Output of a DFT surrogate for known or invented materials

Calculations on a (3 3 1)-oriented surface of Zr-Ru-Mo compound ZrRu$_2$Mo [Fm$\bar{3}$m, cubic] with ML-GGA-PBEsol yield a surface energy of 1.99 J m-2.

Calculations on TlSn$_2$Te$_3$ (thallium tin telluride) [Immm, orthorhombic] with ML-r²SCAN (remark: without LO-TO splitting) yield a highest phonon wavenumber at q = 0 (without LO–TO splitting) of 118 cm⁻¹.